Predictions of a model fitted to DFT for real and hypothetical materials (not first-principles results).

tetragonal HfCoLaIn (space group #82) / ML-DFT (r2SCAN) / bulk modulus: 76 GPa